Machine-learning estimates, not calculations

Q: What does surrogate r2SCAN give for As_O bound to a nearest-neighbour O vacancy with charge -1 in Ga2O3 (β-phase)?
A: The migration energy is 3.76 eV.

Task: estimate the surrogate r2SCAN result for Ru atom at an interstitial site, q = 0 in Al2O3 (R-3c) (corundum).
Answer: migration barrier 2.11 eV

Q: What does surrogate r2SCAN give for Pd in interstitial configuration carrying total charge +1 in WSe2 (bulk 2H)?
A: The migration enthalpy is 0.77 eV.

Task: estimate the ML-r2SCAN result for Co_C with a neighbouring V_C in charge state -1 in 4H-SiC.
Answer: rate-limiting migration barrier 3.92 eV